# A fitted model's guesses for materials that may not exist

ML-r²SCAN+rVV10 gives the AuS$_7$Sb$_{15}$Se$_{16}$(100) surface (space group No. 60) an ionization potential of 5.37 eV.

ML-r²SCAN+rVV10 gives the Ag$_3$F$_3$MoO$_3$(2$\bar{1}$$\bar{1}$3) surface (space group No. 146) an ionization potential of 6.42 eV.